# Predictions of a model fitted to DFT for real and hypothetical materials

Within an ML model of a dielectric-dependent hybrid with spin–orbit coupling, BaHf0.5Ti0.5O3/SrZrO3 on SrZr0.5Hf0.5O3(001) (remark: this method failed a lab check) is found to have a barrier height for electrons going from the first layer to the second layer of 1.29 eV.
Ru3Al6IF21 (C2) was studied in ML-r²SCAN, where its r2SCAN electronic dielectric constant equals 2.73.
Within ML-r2SCAN+U, LiFe4GaO8 (F-43m) is found to have a bulk modulus B of 171 GPa.
a BaHfN2 (001)/ZnSnO3 (11-20) junction was studied in ML-r2SCAN+rVV10 with HSE06 band edges, where its barrier height for holes going from the film to the substrate equals 3.03 eV.
RhMgBa4O8 (Cmmm) was studied in ML-r²SCAN, where its formation energy equals -2.36 eV atom⁻¹.
the KNbxSb1−xO3 (x = 0.25)/LaAlxGa1−xO3 (x = 0.25) interface on YInO3(001) was studied in an ML model of a dielectric-dependent hybrid with spin–orbit coupling (remark: this method failed a lab check), where its barrier height for holes going from the first layer to the second layer equals -0.50 eV.
a TiN (001)/LaPO4 (010) stack was studied in ML-r2SCAN+rVV10 with HSE06 band edges, where its E_c − E_F at the interface equals 2.21 eV.
Within ML-r²SCAN, a (1 1 0)-oriented Nb2TmHoO8 surface (Pca21) (remark: 4f levels left out) is found to have an ionization energy of 6.76 eV.
Within ML-r²SCAN, a dilute Sb solute in Hf (P63/mmc) is found to have a ΔH_sol (elemental solute reference) of -0.86 eV.
Within ML-HSE06 with spin–orbit coupling, the InSb/AlxGa1−xSb (x = 0.5625) interface on InAs(001) (remark: this method failed a lab check) is found to have a barrier height for electrons going from the first layer to the second layer of 0.58 eV.
glassy 37Al2O3–47.9SiO2–15.1ZrO2 (mol%) was studied in ML-r2SCAN with HSE06's shift (remark: a learned potential made the glass; this method failed a lab check), where its predicted E_g (Tauc) equals 5.72 eV.
Within ML-HSE06, Nb2Sc6As2O19 (P21) is found to have a formation energy of -2.90 eV atom⁻¹.
Within ML-r²SCAN, AgIn5Ba6 (Cmmm) is found to have a formation energy of -0.47 eV atom⁻¹.
Within ML-r2SCAN+rVV10 with HSE06 band edges, a VS2 contact to ML InSe (remark: this method failed a lab check) is found to have an E_c − E_F at the interface of 1.40 eV.
Within ML-r²SCAN, TaRu on AlGaSb2(001) is found to have an interface energy E_int of 0.33 J m⁻².
Within ML-r²SCAN, W2O11V2 (P21/m) is found to have a m_h* of 3.4 m_e.